Estimates for ideal, clean interfaces

estimated r²SCAN+rVV10 run on Ru₂B₃ (101̄0)/Sn (100) finished: work per unit area to separate the interface into two free surfaces = 2.2 J/m2
estimated r²SCAN+rVV10 run on CoPt (001)/TaTe₄ (100) finished: work per unit area to separate the interface into two free surfaces = 1.9 J/m2
estimated r²SCAN+rVV10 run on BaSe₃ (001)/BaSnF₆ (101̄0) finished: work per unit area to separate the interface into two free surfaces = 0.5 J/m2
estimated r²SCAN+rVV10 run on C2/m CuAl(001) on Pnnm NiSb2(010) finished: work per unit area to separate the interface into two free surfaces = 1.7 J/m2
estimated r²SCAN+rVV10 run on Sb (0001)/B-terminated aluminium diboride-structured AlB₂ (0001) interface (remark: this method has passed no lab check, and failed one on pairs that react) finished: reversible work per unit area to separate the interface into two free surfaces = 0.5 J/m2
estimated r²SCAN+rVV10 run on PdHg (110)/BaMg₂P₂ (0001) (remark: this method failed a lab check: work of separation) finished: work per unit area to separate the interface into two free surfaces = 1.2 J/m2
estimated r²SCAN+rVV10 run on P-6m2 MoP(10-10) on Fm-3m PaN(100) finished: work per unit area to separate the interface into two free surfaces = 3 J/m2
estimated r²SCAN+rVV10 run on LaB₆ (111)/YSi (001) finished: work per unit area to separate the interface into two free surfaces = 1.7 J/m2